crystal	space group	functional	remark	result
Mg2Al2Zn3Se8	Pmm2	ML-DFT (r2SCAN)	-	electronic dielectric constant 5.35
amorphous Al$_2$O$_3$ with a CuW overlayer	-	ML-DFT (r2SCAN)	a learned potential made the glass; this method failed a lab check	effective work function of the metal on the dielectric 4.01 eV
BaTi$_x$Ge$_{1-x}$O$_3$ (x = 0.75)/LaScO$_3$ heterostructure, coherently strained to (001)-oriented KTa$_{0.5}$Sb$_{0.5}$O$_3$	-	an ML model of a dielectric-dependent hybrid + spin-orbit coupling	this method failed a lab check	hole barrier from BaTi$_{0.75}$Ge$_{0.25}$O$_3$ into LaScO$_3$ 0.09 eV
scheelite ZrGeO$_4$(001) covered by orthorhombic ScSi(001)	-	ML-r2SCAN+rVV10	this method failed a lab check	interface separation energy 1.52 J m-2